Provenance: each value below was estimated by a machine-learned model emulating the named method, and none was calculated or measured. Some random noise has been added.

In this work, the bulk-to-interface segregation energy for an interface between TiAl (L10) and Si(111) containing Cl at an interstitial site (remark: an idealized interface) at the surrogate r2SCAN level is -3.1 eV.
Surrogate r2SCAN puts the interfacial segregation energy (energy at the preferred interface site, taking the semiconductor interior as zero) for a substitutional Te atom at the buried interface of YH2 (relaxed from COD 9009050)-covered Si(001) (remark: an idealized interface) at -2.5 eV.
Based on surrogate r2SCAN, the interfacial segregation energy (energy at the preferred interface site, taking the semiconductor interior as zero) for a single B atom replacing Si at the interface of Si(001) with an overlayer of ScRh3 (relaxed from COD 2310176) (remark: an idealized interface) is estimated at -0.8 eV.
Within surrogate r2SCAN, the segregation energy (best interface site versus semiconductor bulk, negative values favour pile-up) for Zr at an interstitial site at the boundary between Si(001) and a film of EuSi2 (remark: an idealized interface) comes to -2.5 eV.
Question: For N on the Si sublattice sitting between the Au3Zn film and the Si(111) surface (remark: an idealized interface), what is the segregation energy per atom (most stable interface position minus a position inside the semiconductor) in surrogate r2SCAN? Answer: -1.7 eV.
Surrogate r2SCAN puts the segregation energy per atom (most stable interface position minus a position inside the semiconductor) for an extra Au atom between lattice sites at the buried interface of Ni3Ge-covered Si(001) (remark: an idealized interface) at -1.94 eV.
With the surrogate r2SCAN functional, the interface segregation energy (lowest-energy interface site minus semiconductor bulk site) for one Na atom in an interstitial position at the interface of RhTe2 (relaxed from COD 1538719) on Ge(110) (remark: an idealized interface) works out to -1.5 eV.
